# Values estimated by a neural network

When HgAl$_{2}$Te$_{4}$ [I-4] is calculated with ML-DD-RSH-CAM with spin-orbit coupling, the predicted VBM–CBM gap is 1.95 eV.
We ran ML-GW (G0W0@HSE06) on CdSc2O4 [Fd-3m] and found that its predicted VBM–CBM gap is 5.40 eV.
When Sr$_{4}$V$_{2}$O$_{4}$(S$_{2}$O$_{5}$)(SO$_{3}$)$_{4}$ [Fdd2] is calculated with ML-HSE06 hybrid DFT, the predicted VBM–CBM gap is 3.48 eV.
We ran ML-HSE06 hybrid DFT on Y$_{6}$ZrS$_{8}$ [Fm-3m] and found that its predicted VBM–CBM gap is 0.00 eV.
When K3SbSe3S [R3c] is calculated with ML-HSE06 hybrid DFT, the predicted VBM–CBM gap is 2.65 eV.
We ran ML-HSE06 hybrid DFT on AgIrO$_{4}$ [P-1] and found that its predicted VBM–CBM gap is 0.40 eV.
We ran ML-HSE06 hybrid DFT on KBi$_{3}$Te$_{2}$ [C2/m] and found that its predicted VBM–CBM gap is 0.11 eV.
We ran ML-PBE0 on K$_{2}$RbTaO$_{4}$ [R-3] and found that its predicted VBM–CBM gap is 5.90 eV.
We ran ML-HSE06 hybrid DFT on sodium aluminum molybdate (NaAlMo$_{2}$O$_{8}$) [C2/c] and found that its predicted VBM–CBM gap is 5.35 eV.
When SrZn$_{2}$As$_{2}$ [P2/m] is calculated with ML-DD-r2SCANH with spin-orbit coupling, the predicted VBM–CBM gap is 1.15 eV.
When CsCr3O8 [P-3] is calculated with ML-HSE06 hybrid DFT, the predicted VBM–CBM gap is 2.96 eV.
When C$_{11}$H$_{20}$N$_{2}$O$_{3}$ [P1] is calculated with ML-HSE06 hybrid DFT, the predicted VBM–CBM gap is 6.25 eV.
When Y2(SeO3)3 [P63/m] is calculated with ML-DD-r2SCANH with spin-orbit coupling, the predicted VBM–CBM gap is 7.80 eV.
We ran ML-HSE06 hybrid DFT on LaNiO$_{3}$ [Imma] and found that its predicted VBM–CBM gap is 0.00 eV.
When TiIrSb [F-43m] is calculated with ML-HSE06 hybrid DFT, the predicted VBM–CBM gap is 1.62 eV.
We ran ML-DD-r2SCANH with spin-orbit coupling on Ag$_{3}$PSe$_{3}$ [C2/c] and found that its predicted VBM–CBM gap is 1.85 eV.
We ran ML-QSGW on Cd$_{6}$TeSe$_{5}$ [Cmc2$_{1}$] and found that its predicted VBM–CBM gap is 2.19 eV.
We ran ML-HSE06 hybrid DFT on K$_{6}$AgF$_{12}$ [R-3] and found that its predicted VBM–CBM gap is 1.93 eV.
We ran ML-HSE06 hybrid DFT on Fr4GaCoO5 [Fmmm] and found that its predicted VBM–CBM gap is 3.08 eV.
When Ba$_{5}$Y$_{2}$Ga$_{2}$ZrO$_{13}$ [P6$_{3}$/mmc] is calculated with ML-HSE06 hybrid DFT, the predicted VBM–CBM gap is 4.59 eV.
When Zr2SnN [P63/mmc] is calculated with ML-HSE06 hybrid DFT, the predicted VBM–CBM gap is 0.00 eV.
When LiSiB [F-43m] is calculated with ML-HSE06 hybrid DFT, the predicted VBM–CBM gap is 0.67 eV.
We ran ML-QSGW on Si$_{10}$Sn$_{2}$Bi$_{3}$P$_{3}$Ir$_{3}$ [P2$_{1}$/c] and found that its predicted VBM–CBM gap is 0.52 eV.
When Hg$_{8}$Cd$_{3}$InSe$_{12}$ [P1] is calculated with ML-HSE06 hybrid DFT, the predicted VBM–CBM gap is 0.00 eV.